Rough figures, taken from calculations and perturbed at random

* wurtzite AlN in P63mc, Y on Al's site next to interstitial N: approximate HSE06 reaction energy gain for Y_Al(0) + N_i(-1) → Y_Al–N_i(-1) 0.47 eV
* monoclinic HfO2, O_i defect paired with one Sn atom in place of a host Hf atom at nearest-neighbour distance: approximate HSE06 complex binding energy, Sn_Hf(0) + O_i(+2) → Sn_Hf–O_i(+2) 0.4 eV
* cubic BN, O at a site normally held by N immediately neighbouring O on the N sublattice: approximate HSE06 binding energy (positive if they attract) (O_N(-1) + O_N(+1) → O_N–O_N(0)) 1.7 eV
* 4H-SiC in P63mc, Be_Si substitution next to an extra, interstitial H atom: approximate HSE06 energy gain upon Be_Si(-2) + H_i(+1) → Be_Si–H_i(-1) 2.63 eV
* beta-Ga2O3, N_O substitution next to tin on the gallium site: approximate HSE06 binding energy (positive if they attract) (Fermi level at the conduction band's bottom) 0.94 eV
* monoclinic ZrO2 in P21/c, N_O substitutional defect immediately neighbouring the Ca_Zr substitutional defect: approximate HSE06 (remark: Ca_Zr–N_O(+5) may not be converged; the host may rearrange around Ca_Zr(0)) binding energy associated with Ca_Zr(0) + N_O(+5) → Ca_Zr–N_O(+5) 1.38 eV
* Hf0.5Zr0.5O2 in hafnia's polar orthorhombic form, with Hf and Zr in alternate (001) planes, single Al atom replacing Hf immediately neighbouring a single Al atom replacing Zr: approximate HSE06 (remark: the host may rearrange around Al_Hf–Al_Zr(0)) binding energy (positive if they attract) (Al_Hf(0) + Al_Zr(0) → Al_Hf–Al_Zr(0)) 1.12 eV
* beta-Si3N4 in P63/m, C substituting for N next to a H_i interstitial: approximate HSE06 binding energy, neutral complex from neutral partners 4.09 eV
* zinc-blende GaAs, As substituting for Ga immediately neighbouring N on the As sublattice: approximate HSE06 defect-pair binding energy for As_Ga(0) + N_As(0) → As_Ga–N_As(0) 1.39 eV
* α-quartz SiO2, Zr at a Si site beside As in place of one Si atom: approximate HSE06 fixed-charge binding energy for As_Si(+1) + Zr_Si(0) → As_Si–Zr_Si(+1) 0.25 eV
* 2H-WSe2, N atom occupying a Se site paired with a H interstitial: approximate HSE06 binding energy at E_F = the valence band's top 2.41 eV
* crystalline InGaZnO4, with Ga and Zn ordered in rows, Sn in place of one In atom paired with the Ga vacancy: approximate HSE06 (remark: Sn_In–v_Ga(+2) can rearrange into a lower defect; the host may rearrange around Sn_In–v_Ga(+2); the host may rearrange around v_Ga(0); v_Ga can rearrange into a lower defect) pair binding energy (Sn_In(+1) + v_Ga(0) + h⁺ → Sn_In–v_Ga(+2)) 0.44 eV
* rutile TiO2, V_O-V_O complex: approximate HSE06 (remark: sensitive to the host's soft mode; v_O–v_O(+4) may not be converged) equilibrium binding energy at the host's own trapped hole's level 0.4 eV
* cubic Y2O3, Hf atom occupying an Y site next to a missing Y atom: approximate HSE06 binding energy (attraction positive) for Hf_Y(+1) + v_Y(-3) → Hf_Y–v_Y(-2) 1.17 eV
* HfSiO4 in I41/amd, O vacancy paired with interstitial H: approximate HSE06 fixed-charge binding energy (q = -3) 0.92 eV
* diamond-cubic Ge in Fd-3m, As on Ge's site next to N on Ge's site: approximate HSE06 binding energy at E_F = the conduction band's bottom 0.84 eV
* wurtzite GaN, B_Ga-V_N pair: approximate HSE06 binding energy (positive if they attract) (between neutral defects) 1.18 eV
* silicon, substitutional S on the Si site as a nearest neighbour of the C_i defect: approximate HSE06 (remark: S_Si–C_i can rearrange into a lower defect) energy lowering upon pairing, S_Si(+1) + C_i(0) → S_Si–C_i(+1) 2.17 eV
* hexagonal La2O3 in P-3m1, Ge_La-Zr_La complex: approximate HSE06 (remark: the host may rearrange around Ge_La–Zr_La(+3)) energy lowering upon pairing, Ge_La(+1) + Zr_La(+1) + h⁺ → Ge_La–Zr_La(+3) 0.62 eV
* SiGe, ordered as zinc blende (the real alloy is random), P on the Si sublattice and a single B atom replacing Si on neighbouring sites: approximate HSE06 (remark: B_Si–P_Si(0) can rearrange into a lower defect; B_Si(-1) can rearrange into a lower defect; P_Si(+1) can rearrange into a lower defect) binding energy (Fermi level at the valence band's top) 0.54 eV
* α-Al2O3, 1NN complex of the H_i defect with an interstitial H atom: approximate HSE06 binding energy in the neutral charge state 3.86 eV
* C in Fd-3m, carbon atom at an interstitial site beside a sulfur atom occupying a carbon site: approximate HSE06 (remark: the host may rearrange around S_C–C_i(0)) binding energy for all-neutral constituents 5.38 eV